{"formula": "Mg₄Zn₂In₂NiIr₃O₁₈", "sg": "P4/nmm", "case": "(102) face", "xc": "ML-r²SCAN", "surface energy [J m-2]": 1.42}
{"formula": "SnGe₅Si", "sg": "R-3m", "xc": "ML-r²SCAN", "estimated bandgap [eV]": 0.11}